Learned estimates of DFT results for materials that may not exist (not first-principles results).

Formula; Space group; System; Theory; Remark; Result
alpha-lithium orthoborate; -; Fe on the Li site (Fe_{Li}); ML-r2SCAN with HSE06 band edges; further charges may be stable; (0/+) CTL above the VBM 4.7 eV
Ag2MgSnSe4(010); Pc, monoclinic; -; an ML model of the study of adsorption in HSE06+D4 (starting from r2SCAN+rVV10's structures); -; ΔE_ads of O (HSE06-D4) 1.7 eV
CuInO2; R-3m; Nd-on-In substitution, growth conditions giving the lowest defect formation energy; ML-r2SCAN with HSE06 band edges; further charges may be stable; defect formation enthalpy with the Fermi energy at midgap 0.8 eV
YPO4; I41/amd; interstitial Y, in the growth that favours it most; ML-r2SCAN with HSE06 band edges; further charges may be stable; defect formation enthalpy with the Fermi energy at midgap 6.1 eV
Hf5RuAu4; P4/mmm; -; ML-r²SCAN; -; formation enthalpy -0.5 eV atom⁻¹
largely disordered Mg3Mo on an a-HfO2 substrate; -; -; ML-r²SCAN; "a learned potential made the glass; this method failed a lab check"; effective workfunction Φ_eff 3.4 eV
Mg2Pd5P(041); Pbam, orthorhombic; -; ML-r²SCAN; -; work function 4.6 eV
SrBi2Nb2O9; Cmc21; Cr on Nb's site; ML-r2SCAN with HSE06 band edges; further charges may be stable; (0/+) CTL above the VBM 1.5 eV
NaSr2IO6; P2_1/c, monoclinic; -; ML-r²SCAN; -; formation enthalpy -2.0 eV atom⁻¹
CuAlSnSe4; I-4; Se vacancy, in the growth that favours it most; ML-r2SCAN+rVV10 with HSE06 band edges; further charges may be stable; defect formation enthalpy with the Fermi energy at midgap 1.5 eV
KLaTiOF6; P2_1, monoclinic; -; ML-HSE; -; estimated band gap 5.8 eV
magnesium pyroarsenate (Mg2As2O7); P2_1, monoclinic; (10-1)-oriented surface; ML-r2SCAN+U; -; valence band maximum below the vacuum level 8.0 eV
K5AuP2; P63/mmc; Sr on Au's site, in the growth that favours it most; ML-r2SCAN+rVV10 with HSE06 band edges; further charges may be stable; defect formation enthalpy with the Fermi energy at midgap 1.8 eV
Ti(10-10) contact to single-layer HfS2; -; -; ML-r2SCAN+rVV10; -; rigid work of separation 3.4 J/m2
terbium oxytelluride (Tb2O2Te); P-3m1, trigonal; (0001)-oriented surface, from the bulk band edges; ML-r²SCAN; 4f levels left out; valence band maximum below the vacuum level 4.1 eV
Ba5Ta3Cu9Au; C2/m, monoclinic; -; ML-r²SCAN; -; bare plasma frequency ωpl 2.2 eV
Ba2TiO4(10-1) (P2_1/c) grown on Si(111) (Fd-3m), fit 2; -; -; ML-r2SCAN+rVV10 with HSE06 band edges; -; valence band offset of Ba2TiO4 with respect to Si -3.4 eV
amorphous 43.6SiO2·21.2Nb2O5·35.2HfO2; -; -; ML-r2SCAN with HSE06's shift; "a learned potential made the glass; this method failed a lab check"; estimated optical band gap (Tauc) 4.5 eV
Pt(100) (Fm-3m)/ZnGeP2(110) (I-42d) interface, fit 2; -; -; ML-r2SCAN+rVV10 with HSE06 band edges; this method failed a lab check; Ec − EF at the interface 1.1 eV
YMg(100) (Pm-3m)/Mg4Nb2O9(0001) (P-3c1) interface, fit 2; -; -; ML-r2SCAN+rVV10 with HSE06 band edges; this method failed a lab check; Ec − EF at the interface 0.4 eV
amorphous Sb33Se38Te29; -; -; ML-r²SCAN; a learned potential made the glass; static dielectric constant ε0 37
Sc4Se2S3; C2/m; -; ML-r2SCAN, quasi-harmonic to first order; -; average linear CTE at 300 K (r2SCAN) 12 ppm/K
MgBi4O9; P2/c, monoclinic; -; ML-r2SCAN+rVV10; -; isotropic average of the lattice thermal conductivity tensor at 300 K without isotopic disorder (phonon Boltzmann equation, r2SCAN meta-GGA) 1.8 W m-1 K-1
Ag(111) on top of rock salt-type LiF(001); -; -; ML-r2SCAN+rVV10; this method failed a lab check; separation work 0.4 J/m2